Compound  Symmetry  System  Functional  Remark  Result
La3Ni4Sn2  C2/m, #12  -  ML-r2SCAN  -  predicted band gap 0.00 eV
LaScGeO5  C2/c, #15  Cl on the O site  ML-r2SCAN with HSE06 band edges  further charges may be stable  transition level above valence band (+1/0) 4.86 eV
BeGeP2(100)  Pna2_1, #33  -  ML-r2SCAN+rVV10  -  surface energy 1.19 J/m2
Be2ZnRuSe8  P-1  -  ML-r2SCAN+rVV10  without LO-TO splitting  highest zone-center phonon frequency 525 cm-1
Cs2HoScCuBi2Se8  R-3m  -  ML-r2SCAN+rVV10  4f levels left out  predicted band gap 0.00 eV
Sr2HfIrO6  P2_1/c, #14  -  ML-r2SCAN  -  plasma frequency 1.56 eV
Sr3Al3Ge2SbO14  P321  Si on Sb's site  ML-HSE06  further charges may be stable  transition level above valence band (0/-1) 1.62 eV
Ho2Ni2Sn2PtAu3(110)  Cm, #8  -  ML-r2SCAN  -  work function 4.10 eV
Al0.4375Ga0.5625P0.6875Sb0.3125/Hg0.25Zn0.5Cd0.25S on Ge(110)  -  -  ML-HSE06 + SOC  this method failed a lab check  hole barrier from the first layer into the second 1.29 eV
Ag(100)/monolayer PtS2 junction  -  -  ML-r2SCAN+rVV10  -  unrelaxed work of separation 0.91 J/m²
RaBi2Nb2O9  I4/mmm, #139  -  ML-r2SCAN  -  mean electron effective mass 0.49 m_e
LiVWO6(001)  P-1, #2  -  ML-r2SCAN  -  surface energy 0.32 J/m2
La2Zr2O7  Fd-3m, #227  neutral O vacancy, O-rich regime  ML-r2SCAN  -  formation energy 6.60 eV
Pd(110)/monolayer TiS3 junction  -  -  ML-r2SCAN+rVV10  -  unrelaxed work of separation 1.84 J/m²
Hg0.375Cd0.625Se0.5625Te0.4375/CdS0.1875Se0.3125Te0.5 heterostructure, strained to CdTe (001)  -  -  ML-HSE06 + SOC  this method failed a lab check  hole barrier from the first layer into the second 0.17 eV
NaLi2HfAl2B24  P4/mmm, #123  -  ML-r2SCAN  -  formation energy -0.18 eV/atom
Ba8In2Ir5Rh5(101)  C2/m, #12  -  ML-r2SCAN  -  work function 2.48 eV
Na8MgPbW2O12  R3  -  ML-HSE06  -  electronic permittivity 3.51
Cs2S(001) (Pnma)/BiInO3(100) (Pna2_1) heterointerface  -  -  ML-r2SCAN+rVV10 with HSE06 band edges  -  valence offset (film less substrate) 1.08 eV
Zr3BiN  Cmcm, #63  -  ML-r2SCAN  -  bulk modulus 134 GPa
CsCr5S8  C2/m, #12  -  ML-r2SCAN and r2SCAN+rVV10  -  electronic permittivity 8.5
ScP on N-terminated diamond(001)  -  -  ML-r2SCAN with HSE06 band edges  this method failed a lab check  electron barrier 3.45 eV
MgBe2S3(22-1)  Cc, #9  -  ML-r2SCAN+rVV10  -  surface energy 0.78 J/m2
BaYSi2  Cmcm  -  ML-r2SCAN  -  phonon-limited resistivity at 300 K 62 μΩ cm